Surrogate-model predictions for known or invented materials (not calculations)

With ML-HSE06+SOC, we obtain for the gallium arsenide/GaSb<sub>0.25</sub>As<sub>0.75</sub> interface on GaP<sub>0.5625</sub>Sb<sub>0.4375</sub>(110) (remark: this method failed a lab check) a band offset CBM(GaAs<sub>0.75</sub>Sb<sub>0.25</sub>) − CBM(GaAs) of 0.14 eV.

Calculations on the Al<sub>0.25</sub>Ga<sub>0.75</sub>As<sub>0.5</sub>P<sub>0.5</sub>/indium phosphide interface on AlAs(001) with ML-HSE06+SOC (remark: this method failed a lab check) yield a band offset CBM(InP) − CBM(Al<sub>0.25</sub>Ga<sub>0.75</sub>As<sub>0.5</sub>P<sub>0.5</sub>) of -0.39 eV.